# A fitted model's guesses for possibly hypothetical materials (not first-principles results)

Formula & Space group & Case & Functional & Result \\
\hline
trigonal LaCuBeSi2S7 & P31, trigonal & - & ML-r2SCAN meta-GGA & mean lattice thermal conductivity with one isotope of each element at 300 K by the Boltzmann equation in r2SCAN 2.27 W/(m K) \\
triclinic Mn3BeTeS3 & P1, triclinic & - & ML-r2SCAN meta-GGA & mean lattice thermal conductivity with one isotope of each element at 300 K by the Boltzmann equation in r2SCAN 6.0 W/(m K) \\
YbP2N4 & Cc & - & ML-r2SCAN+rVV10 & mean lattice thermal conductivity with one isotope of each element at 300 K by the Boltzmann equation in r2SCAN 5.6 W/(m K) \\
BaGdAgTe3 & Cmcm & at 300 K & ML-r2SCAN+rVV10 & isotopically pure lattice thermal conductivity 1.31 W/(m K) \\
orthorhombic Ba5Te4Po & Immm, orthorhombic & at T = 300 K & ML-r2SCAN+rVV10 & isotopically pure lattice thermal conductivity 5.9 W/(m K) \\
trigonal BaLi2GeS4 & P3121, trigonal & - & ML-r2SCAN+rVV10 & mean lattice thermal conductivity with one isotope of each element at 300 K by the Boltzmann equation in r2SCAN 2.28 W/(m K) \\
trigonal rubidium mercury nickel fluoride (Rb3HgNi2F9) & P-3m1, trigonal & at T = 300 K & ML-r2SCAN+U & isotopically pure lattice thermal conductivity 1.62 W/(m K) \\
orthorhombic Sc2TeS2 & Fddd, orthorhombic & - & ML-r2SCAN+rVV10 & mean lattice thermal conductivity with one isotope of each element at 300 K by the Boltzmann equation in r2SCAN 4.5 W/(m K) \\
orthorhombic radium titanium oxide (RaTi2O5) & Pnma, orthorhombic & temperature: 300 & ML-r2SCAN meta-GGA & mean lattice thermal conductivity with one isotope of each element at 300 K by the Boltzmann equation in r2SCAN 3.7 W/(m K) \\
monoclinic cesium plutonium zirconium sulfide (Cs2Pu2ZrS6) & C2/m, monoclinic & at T = 300 K & ML-r2SCAN+rVV10 & isotopically pure lattice thermal conductivity 1.77 W/(m K) \\
orthorhombic Rb2Ga2P2S9 & Pmn21, orthorhombic & - & ML-r2SCAN meta-GGA & mean lattice thermal conductivity with one isotope of each element at 300 K by the Boltzmann equation in r2SCAN 0.50 W/(m K) \\
cubic Be3Ca4Si3O12Se & P-43n, cubic & at T = 300 K & ML-r2SCAN+U & isotopically pure lattice thermal conductivity 3.07 W/(m K) \\
monoclinic RaBa2SrCe3ThP8 & C2/m, monoclinic & temperature: 300 & ML-r2SCAN+rVV10 & mean lattice thermal conductivity with one isotope of each element at 300 K by the Boltzmann equation in r2SCAN 4.8 W/(m K) \\
hexagonal lutetium tungsten oxide (Lu4W5O21) & P63, hexagonal & at T = 300 K & ML-r2SCAN meta-GGA & isotopically pure lattice thermal conductivity 1.39 W/(m K) \\
Zn2I5Cl & Pbca & at 300 K & ML-r2SCAN meta-GGA & isotopically pure lattice thermal conductivity 0.33 W/(m K) \\
orthorhombic GaCo4Si2P2N9 & P222, orthorhombic & at T = 300 K & ML-r2SCAN meta-GGA & isotopically pure lattice thermal conductivity 27.0 W/(m K) \\
monoclinic silver hafnium telluride (Ag2HfTe3) & C2/m, monoclinic & - & ML-r2SCAN meta-GGA & mean lattice thermal conductivity with one isotope of each element at 300 K by the Boltzmann equation in r2SCAN 0.82 W/(m K) \\
trigonal Co2TaAsO6 & P-3, trigonal & at T = 300 K & ML-r2SCAN+U & isotopically pure lattice thermal conductivity 3.5 W/(m K) \\
tetragonal Sr3Y3MoS2N5 & I4/m, tetragonal & temperature: 300 & ML-r2SCAN meta-GGA & mean lattice thermal conductivity with one isotope of each element at 300 K by the Boltzmann equation in r2SCAN 3.8 W/(m K) \\
monoclinic HfZrSe2S4 & Pm, monoclinic & at T = 300 K & ML-r2SCAN meta-GGA & isotopically pure lattice thermal conductivity 9.3 W/(m K) \\
Y3AlIn4O12 & I-4c2 & - & ML-r2SCAN meta-GGA & mean lattice thermal conductivity with one isotope of each element at 300 K by the Boltzmann equation in r2SCAN 4.0 W/(m K) \\
orthorhombic FeSeO4 & Cmcm, orthorhombic & at T = 300 K & ML-r2SCAN+U & isotopically pure lattice thermal conductivity 5.5 W/(m K) \\
orthorhombic MgSiN2 & Pna21, orthorhombic & - & ML-r2SCAN meta-GGA & mean lattice thermal conductivity with one isotope of each element at 300 K by the Boltzmann equation in r2SCAN 61 W/(m K) \\
BeSiAs2 & I-42d & - & ML-r2SCAN meta-GGA & mean lattice thermal conductivity with one isotope of each element at 300 K by the Boltzmann equation in r2SCAN 130 W/(m K) \\
NaLiCa2Nd2F12 & P3 & at 300 K & ML-r2SCAN meta-GGA & isotopically pure lattice thermal conductivity 1.96 W/(m K) \\
trigonal zinc molybdenum fluoride (ZnMoF6) & P-31c, trigonal & at T = 300 K & ML-r2SCAN+U & isotopically pure lattice thermal conductivity 2.99 W/(m K) \\
monoclinic sodium copper zirconium sulfide (Na2Cu2ZrS4) & C2/m, monoclinic & at T = 300 K & ML-r2SCAN meta-GGA & isotopically pure lattice thermal conductivity 1.70 W/(m K) \\
Mg3Be3SeS2O3 & Fmmm & temperature: 300 & ML-r2SCAN meta-GGA & mean lattice thermal conductivity with one isotope of each element at 300 K by the Boltzmann equation in r2SCAN 10.8 W/(m K) \\
monoclinic GeMoO5 & P21/c, monoclinic & temperature: 300 & ML-r2SCAN meta-GGA & mean lattice thermal conductivity with one isotope of each element at 300 K by the Boltzmann equation in r2SCAN 8.2 W/(m K) \\
trigonal Ge5Sb2Te5SO3 & P3, trigonal & - & ML-r2SCAN+rVV10 & mean lattice thermal conductivity with one isotope of each element at 300 K by the Boltzmann equation in r2SCAN 1.59 W/(m K) \\
tetragonal calcium tin selenide (Ca4SnSe5) & I4, tetragonal & at T = 300 K & ML-r2SCAN meta-GGA & isotopically pure lattice thermal conductivity 3.9 W/(m K) \\
monoclinic copper titanium oxide (Cu2TiO4) & P2/m, monoclinic & at T = 300 K & ML-r2SCAN+U & isotopically pure lattice thermal conductivity 6.8 W/(m K) \\